# Properties predicted by machine learning for materials that may not exist (not first-principles results)

We ran ML-r²SCAN+U on Ca2F6OV (space group Cc, no. 9) and found that its density of states effective mass for electrons is 10 mₑ.
When Cs3F16Rb3U2 (space group P63mc, no. 186) is calculated with ML-r²SCAN+U, the density of states effective mass for electrons is 24 mₑ.
When H24K2O8Se2Ta18 (space group P-1, no. 2) is calculated with ML-r²SCAN+rVV10, the density of states effective mass for electrons is 4 mₑ.
We ran ML-r²SCAN+rVV10 on In3RbS5 (space group P2/m, no. 10) and found that its density of states effective mass for electrons is 0.27 mₑ.